Learned estimates of DFT results for materials that may not exist (not simulated directly).

According to ML-r²SCAN+U, the (404̄1) face of SnNiF₆ [R3̄] has an ionisation energy of 9.22 eV. According to ML-r²SCAN, Y₄AsAl₃ [P4/mmm] has a K0 of 69 GPa. At the ML model of a dielectric-dependent hybrid+SOC level, the β-Al₁.₂₅Ga₀.₇₅O₃/β-In₀.₂₅Ga₁.₇₅O₃ heterojunction (substrate: β-Al₀.₂₅Ga₁.₇₅O₃(010)) (remark: this method failed a lab check) shows a valence band step from β-In₀.₂₅Ga₁.₇₅O₃ to β-Al₁.₂₅Ga₀.₇₅O₃ of -0.04 eV. At the ML-r²SCAN+U+rVV10 level, WKH₂Cl₈ [P1̄] shows an effective mass (holes) of 7.0 m_0. According to ML-r²SCAN with HSE06 band edges, β-Ga₂O₃(2̄01) covered by ScB₁₂ (remark: this method failed a lab check) has a ΦBn of -0.26 eV. At the ML-r²SCAN with HSE06's shift level, a-Hf₀.₆₉Lu₀.₂₅Al₀.₀₆O₁.₈₄₅ (remark: a learned potential made the glass; this method failed a lab check) shows a predicted Eg (Tauc) of 5.51 eV. At the ML-r²SCAN level, amorphous Si87Y8Al5 oxynitride with 28% N (remark: a learned potential made the glass) shows a formation energy per atom (ΔEf) of -2.37 eV/atom. According to ML-r²SCAN+rVV10, Ag₉₁In₉ metallic glass (remark: a learned potential made the glass) has a formation energy per atom (E_form) of -0.06 eV/atom.